Estimated by a model fitted to DFT

ML-estimated r²SCAN+rVV10 predicts that a film of A15 Nb3Au(110) on rhombohedral RbLaO2(10-14) (remark: this method failed a lab check: work of separation) has a separation work of 1.31 J m⁻².